Wherever a method is named below, the value is a machine-learned estimate of what it would give, not a calculation or measurement. Some random noise has been added.

We consider Au on Ge's site next to interstitial Fe in zinc-blende SiGe (F-43m, an ordered alloy), for which the ML-estimated HSE06 association energy (isolated defects minus complex) for neutral pair from neutral constituents is 1.1 eV.
System: a Hf interstitial next to Ge-site Co in zincblende Si0.5Ge0.5 (No. 216, alloy with ordered site occupancy); functional: ML-estimated HSE06; complex binding energy (positive if bound) for neutral pair from neutral constituents: 2.5 eV.
Density functional theory with ML-estimated HSE06 puts the binding energy (positive if they attract) (between neutral defects) for a defect pair of rhenium on a lattice site and a scandium interstitial defect in diamond cubic silicon at about 2.1 eV.
With the ML-estimated HSE06 functional, the pairing energy (neutral pair from neutral constituents, isolated defects minus complex) for the iron–vacancy pair in Si (silicon) works out to 2.1 eV.
ML-estimated HSE06 binding energy E_b (isolated defects minus complex) for neutral pair from neutral constituents for a Zr-on-Ge substitution complexed with a vanadium-on-Si substitution in zinc-blende SiGe (an ordered alloy): about 2.08 eV.
In the ML-estimated HSE06 description of the Fe-Na pair (Fe_Si–Na_Si) in zincblende SiGe (ordered mixed crystal), the binding energy (neutral pair from neutral constituents, isolated defects minus complex) is 1.1 eV.
For reference, the ML-estimated HSE06 E<sub>b</sub> (positive = bound) for neutral pair from neutral constituents for a substitutional Li atom paired with the Fe interstitial in diamond-cubic germanium (Fd-3m) is about 1.74 eV.
For the chromium–calcium complex (Cr_Ge–Ca_Ge) in zinc blende Si0.5Ge0.5 (an ordered alloy), we find the ML-estimated HSE06 association energy for neutral defects (positive = bound) to be 1.2 eV.
The ML-estimated HSE06 association energy (energy cost of separating the pair) for neutral pair from neutral constituents for a substitutional As impurity at the Si site adjacent to an interstitial S atom in zinc blende SiGe (ordered alloy phase) is 0.98 eV.
For a selenium–sodium defect pair (Se$_{\mathrm{Si}}$–Na$_{\mathrm{i}}$) in diamond cubic Si, the E$_{bind}$ (neutral defects, positive means attraction) at the ML-estimated HSE06 level of theory is 0.73 eV.
In the case of In on Ge's site next to interstitial Ru in diamond-cubic Ge (Fd-3m), the pair binding energy (isolated defects minus complex) for neutral pair from neutral constituents from ML-estimated HSE06 is about 1.3 eV.
The predicted sequential binding energy (energy with which the preformed neutral cluster holds one further neutral interstitial) for the complex formed when an interstitial Al atom joins the Zn3V cluster in diamond cubic Si (Fd-3m), using ML-estimated HSE06, is 3.0 eV.
For a cluster of two Sn and one Be substituted next to a vacancy in diamond cubic silicon (Fd-3m, #227) (remark: all defects neutral), the ML-estimated HSE06 overall binding energy is 3.37 eV.
Our ML-estimated HSE06 estimate of the binding energy (positive if they attract) (between neutral defects) for a pair made of hafnium in an interstitial position and a substitutional molybdenum dopant in diamond cubic Si (Fd3̄m, #227) is about 2.4 eV.
